Rough figures, taken from calculations and perturbed at random

* B4 ZnO, N at an O site paired with Sn on the Zn site: approximate HSE06 binding energy (positive if they attract) (between neutral defects) 2.99 eV